| formula | symmetry | case | method | electron effective mass [m_0] |
|---|---|---|---|---|
| BiCoF6 | P-1 | - | ML-r²SCAN+U | 22 |
| MnCr2Se3S | Cm | - | ML-r2SCAN | 1.6 |
| rhombohedral Cd1 Fe1 O12 Sb3 Se2 Sn1 | R-3 | - | ML-r²SCAN+U | 8 |
| orthorhombic Cr3 F13 Mo2 O3 | Pmc21 | - | ML-r²SCAN+U | 8 |
| KLuW2O8 | Pbam | - | ML-r2SCAN | 3 |
| orthorhombic Al1 B1 Ca2 O5 | Pbam | - | ML-r²SCAN+U | 0.5 |
| CeY3O6 | Fd-3m | - | ML-r²SCAN+rVV10 | 0.7 |
| monoclinic Ni1 Se3 Si1 | C2/m | - | ML-r²SCAN+rVV10 | 0.6 |
| monoclinic Cs1 H4 N2 Rb1 | Pm | - | ML-r²SCAN+rVV10 | 0.4 |
| triclinic F8 Mo1 Na2 | P1 | - | ML-r2SCAN | 20 |
| monoclinic K1 La1 Se4 Sn1 | Pm | - | ML-r²SCAN+rVV10 | 0.6 |
| monoclinic H8 N2 O9 Ta2 | P21 | - | ML-r²SCAN+rVV10 | 4 |
| monoclinic Mg1 O5 Sr1 U1 | C2/c | - | ML-r2SCAN | 30 |
| Sr2MnTe2F2 | P-4m2 | - | ML-r2SCAN | 1.4 |
| SrAgYSe3 | C2/m | - | ML-r2SCAN | 0.4 |
| Sr2ZrGeO6 | R-3 | - | ML-r2SCAN | 1.1 |
| Ce2SnAt2 | P-3m1 | - | ML-r²SCAN+rVV10 | 0.5 |
| cubic Mn2 Nd1 Np1 O6 | Fm-3m | - | ML-r2SCAN | 8 |
| triclinic B2 La1 O6 Y1 | P-1 | - | ML-r2SCAN | 4 |
| monoclinic Rb2 S6 Sc2 Te1 | C2/m | - | ML-r²SCAN+rVV10 | 2.0 |
| orthorhombic Br8 Cs1 Ga2 In1 | Pnc2 | - | ML-r²SCAN+rVV10 | 1.3 |
| monoclinic Cl5 F1 K6 | C2/m | - | ML-r²SCAN+rVV10 | 0.5 |
| C17H16I2N2 | P21 | - | ML-r²SCAN+rVV10 | 6 |
| orthorhombic Hf8 Mg15 O32 Pd1 | Pca21 | carriers: electrons | ML-HSE06 with spin-orbit coupling where it matters, over all directions | 13 |